Neural-network predictions for real and hypothetical materials:

ML-r²SCAN and HSE06 run on HfTiO4 (P-1) finished: ε_inf = 4.80